Task: estimate the ML-r2SCAN+rVV10 result for Cmcm Gd3NbO7(111) on R-3m B6As(10-11) (remark: this method failed a lab check).
Answer: interfacial work of separation 2.22 J/m²

Q: What does ML-r2SCAN+rVV10 give for tetragonal Ca$_{4}$Sb$_{2}$O (001) on top of cubic BaSnO$_{3}$ (110), coincidence cell 2 (remark: this method failed a lab check)?
A: The interfacial work of separation is 1.11 J/m².

Task: estimate the ML-r2SCAN+rVV10 result for P4/mbm V3B2(201) on R-3m Sb2Te3(0001) (remark: this method failed a lab check).
Answer: interfacial work of separation 1.68 J/m²

Task: estimate the ML-r2SCAN+rVV10 result for P63/mmc MnBi(10-11) on Fm-3m ZrN(100) (remark: this method failed a lab check).
Answer: interfacial work of separation 1.62 J/m²

Task: estimate the ML-r2SCAN+rVV10 result for bcc Na (110) on top of hexagonal SrAgP (10$\bar{1}$2) (remark: this method failed a lab check).
Answer: interfacial work of separation 0.81 J/m²

Task: estimate the ML-r2SCAN+rVV10 result for cubic TiN (100) on top of hexagonal SrIn$_{2}$P$_{2}$ (0001), coincidence cell 2 (remark: this method failed a lab check).
Answer: interfacial work of separation 1.20 J/m²

Task: estimate the ML-r2SCAN+rVV10 result for cubic CaTe (100) on top of cubic Si (110) (remark: this method failed a lab check).
Answer: interfacial work of separation 0.68 J/m²

Q: What does ML-r2SCAN+rVV10 give for I41md NbP(001) on Cc Cu2GeSe3(010), fit 2 (remark: this method failed a lab check)?
A: The interfacial work of separation is 2.92 J/m².

Task: estimate the ML-r2SCAN+rVV10 result for tetragonal HfO$_{2}$ (001) on top of orthorhombic Zn$_{2}$SnO$_{4}$ (100) [spinel (110)] (remark: this method failed a lab check).
Answer: interfacial work of separation 1.67 J/m²

Task: estimate the ML-r2SCAN+rVV10 result for C40 NbGe$_{2}$ (10$\bar{1}$0) on top of cubic NiAl (110) (remark: this method failed a lab check).
Answer: interfacial work of separation 2.70 J/m²

Task: estimate the ML-r2SCAN+rVV10 result for monoclinic Ta$_{2}$O$_{5}$ (110) on top of cubic SiGe (110) (remark: this method failed a lab check).
Answer: interfacial work of separation 1.16 J/m²

Task: estimate the ML-r2SCAN+rVV10 result for cubic CdSe (100) on top of orthorhombic Rb$_{2}$Se$_{3}$ (010) (remark: this method failed a lab check).
Answer: interfacial work of separation 0.57 J/m²

Q: What does ML-r2SCAN+rVV10 give for orthorhombic NiGe (011) on top of fcc Au (111), coincidence cell 2 (remark: this method failed a lab check)?
A: The interfacial work of separation is 2.12 J/m².

Task: estimate the ML-r2SCAN+rVV10 result for tetragonal WSi$_{2}$ (101) on top of L10 MnPt (110) (remark: this method failed a lab check).
Answer: interfacial work of separation 3.56 J/m²

Q: What does ML-r2SCAN+rVV10 give for chalcopyrite AgInTe$_{2}$ (001) on top of α-Ge$_{3}$N$_{4}$ (10$\bar{1}$0) (remark: this method failed a lab check)?
A: The interfacial work of separation is 1.38 J/m².

Task: estimate the ML-r2SCAN+rVV10 result for ferroelectric orthorhombic ZrO$_{2}$ (110) on top of tetragonal MnF$_{2}$ (110) (remark: this method failed a lab check).
Answer: interfacial work of separation 1.28 J/m²